Surrogate-model predictions

[ML-predicted HSE06] θ-Al2O3, Mo_Al substitution beside substitutional C on the O sublattice (remark: shallow levels aren't counted): ε(+6/+5) referenced to the valence band edge = 0.34 eV
[ML-predicted HSE06] monoclinic Ga2O3, complex of Y replacing a Ga atom and the O vacancy: binding energy for Y_Ga(0) + v_O(+2) → Y_Ga–v_O(+2) = 0.21 eV
[estimated r2SCAN] GaP, F_P–V_P pair, q = +3, zinc-blende: long-range migration barrier = 2.61 eV
[surrogate r2SCAN] 3C-SiC, interstitial O atom in charge state +2: rate-limiting migration barrier = 3.49 eV
[ML-estimated r2SCAN] AlN, mobile interstitial Bi carrying total charge +3, wurtzite: migration barrier = 1.8 eV
[ML-predicted HSE06] rhombohedral perovskite LaAlO3, Sn substituting for La as a nearest neighbour of a vacancy on the Al sublattice (remark: shallow levels aren't counted): energy of the +2/+1 transition above the valence band top = 0.55 eV
[ML-predicted HSE06] monoclinic HfO2, P_Hf-Zr_Hf complex: Fermi-level-dependent binding energy at the host's own trapped hole's level = 0.07 eV
[ML-estimated r2SCAN] C, interstitial O, q = 0, diamond-cubic: activation energy for migration = 3.34 eV
[ML-estimated r2SCAN] ZrO2, diffusing Zn interstitials [0], monoclinic: migration energy = 2.14 eV
[estimated HSE06] wurtzite GaN [P63mc], nearest-neighbour pair of one Cu atom in an interstitial position and Cd on the Ga sublattice: stabilization energy of the pair in Cd_Ga(-1) + Cu_i(+2) → Cd_Ga–Cu_i(+1) = 1.32 eV
[ML-predicted HSE06] cubic Sc2O3 [Ia-3], nearest-neighbour pair of the N interstitial and the B_Sc substitutional defect: fixed-charge binding energy (q = -2) = 1.51 eV
[estimated HSE06] wurtzite BeO, one S atom in place of a host O atom and Li occupying one Be site side by side (remark: shallow levels aren't counted): energy of the +1/0 transition below the conduction band bottom = 7.46 eV
[ML-predicted r2SCAN] GaSb [F-43m], interstitial Sn diffusion, zinc-blende, charge +2: migration barrier = 1.16 eV
[surrogate HSE06] C-type Y2O3, Zr-on-Y substitution in the first coordination shell of a single Co interstitial: binding energy (positive if they attract) (Zr_Y(-1) + Co_i(-1) → Zr_Y–Co_i(-2)) = 0.29 eV
[surrogate HSE06] zinc-blende InP, Nb on In's site next to Ti on In's site: energy lowering upon pairing, Nb_In(+1) + Ti_In(+1) → Nb_In–Ti_In(+2) = -0.17 eV
[ML-HSE06] bulk hexagonal BN, C substituting for N paired with a F_N substitution: binding energy (positive if they attract) (C_N(-1) + F_N(+2) → C_N–F_N(+1)) = 2.88 eV